# Approximate values from a learned model for real and hypothetical materials

| Compound | Symmetry | System | Theory | Remark | Result |
|---|---|---|---|---|---|
| amorphous Zr40Mo30B19Ti11 oxide | - | - | ML-r²SCAN+rVV10 | a learned potential made the glass | average cation coordination 5.35 |
| Cd2Ge2Sb3P | C2 | (100) surface | ML-r²SCAN+rVV10 | - | half the trace of the surface stress tensor (tensile positive) 0.93 N/m |
| VCo3Ga4 | Pmmm | - | ML-DFT (r2SCAN) | - | dip position in the reflection spectrum 449 nm |
| Ir1 Li4 Nb1 O6 | C2 | - | ML-r²SCAN shifted to the HSE06 gap | - | birefringence value (Δn) at λ = 589 nm 0.235 |
| Ca4Al3Ge4Bi4O3 | I-42d | - | ML-DFT (r2SCAN) | - | elastic constant C13 30 GPa |
| B1 Nb1 O6 Te1 | P1 | - | ML-r²SCAN+U | - | arithmetic mean of the phonon frequencies 451 cm^-1 |
| Y2Hf2O5S2 | I4/mmm | at 300 K | ML-DFT (r2SCAN) | - | anharmonic phonon line width in % of frequency (heat-capacity-weighted average) 1.87 |
| Ca1 Cu1 La6 | I4/mmm | - | ML-DFT (r2SCAN) | - | elastic constant C11 46 GPa |
| Li2 O3 Si1 | Cmc2_1 | - | ML-hybrid DFT (HSE06) | - | real part of the refractive index 1.583 |
| RuMnCr2 | P4/mmm | - | ML-DFT (r2SCAN) | - | CIELAB lightness L* 79.2 |
| As4 La3 Tl1 | Cmmm | - | ML-DFT (r2SCAN) | - | interband ε_2 at 1 eV 13.0 |
| H2 Hf1 | Cmce | - | ML-DFT (r2SCAN) | - | solar absorptance α_s (opaque) 47.5 % |
| Bi3 Cr1 Mg1 S7 | P6_3 | - | ML-DFT (r2SCAN) | - | Debye temp. (from avg. phonon frequency) 358 K |
| CsPrZn3Se3S2 | P2 | - | ML-r²SCAN+rVV10 shifted to the HSE06 gap | - | birefringence Δn at long wavelengths 0.094 |
| Pd1 S2 | R-3m | interstitial palladium (Pd_{i}) | ML-r²SCAN+rVV10 with HSE06 band edges | further charges may be stable | E_c − ε(0/-) 0.26 eV |
| Lu6Zr21C26 | R-3m | - | ML-DFT (r2SCAN) | - | lowest bare plasma energy over all polarisations 2.26 eV |
| Ta2NbCo6O9 | P21/m | - | ML-r²SCAN+U shifted to the HSE06 gap | - | refractive index along the c axis at 589 nm 2.89 |
| Au3 La1 Pd1 | P2_1/m | - | ML-DFT (r2SCAN) | - | abs. cross section per particle volume (small sphere in water, 700–1350 nm) 6.15 μm²/μm³ |
| La3 Ni2 Pd1 | P4/mmm | - | ML-DFT (r2SCAN) | - | elastic constant C12 53 GPa |
| Al1 Ni1 Sc1 Zn1 | F-43m | - | ML-DFT (r2SCAN) | - | interband ε_2 at 1.25 eV 36.8 |
| C2 Fe4 Hf2 Pr5 Si4 | P1 | - | ML-DFT (r2SCAN) | - | electronic density of states at the Fermi level N(E_F) 0.415 per eV per atom |
| N3 Ra5 | R3 | - | ML-r²SCAN+rVV10 | - | reflectance (λ = 550 nm) 26.8 % |
| Ga16 Ge1 In2 N1 Zn2 | Cc | - | ML-DFT (r2SCAN) | - | lowest Drude plasma frequency 3.56 eV |
| Y2Ga3B6RuRh3 | Pbam | - | ML-DFT (r2SCAN) | - | reflectance (λ = 450 nm) 45.9 % |
| Cu3 Ni1 O4 | P-1 | - | ML-r²SCAN+U | - | ΔE to next VB (same spin) 0.095 eV |
| O3 Pb1 Rb4 | P2/m | - | ML-r²SCAN+rVV10 | - | maximum phonon gap width Δω_max 86 cm^-1 |
| RbY5 | P6/mmm | (0001) surface | ML-DFT (r2SCAN) | - | half the trace of the surface stress tensor (tensile positive) 0.38 N/m |
| Ag2 Mg4 Zn5 | P2/m | - | ML-DFT (r2SCAN) | - | DOS at the Fermi level 0.266 per eV per atom |
| Ge1 Pd1 Sr1 Y2 | I4mm | - | ML-DFT (r2SCAN) | - | electronic density of states at the Fermi level N(E_F) 0.514 per eV per atom |
| RbGaSe2 | P42/m | - | ML-r²SCAN + SOC | - | r²SCAN bandgap including SOC 2.62 eV |
| Cu5 La4 Y1 | P4/mmm | - | ML-DFT (r2SCAN) | - | shear sound velocity 1.85 km/s |
| Au1 C1 Mn3 | Pm-3m | - | ML-DFT (r2SCAN) | - | spin polarization of the current 32 % |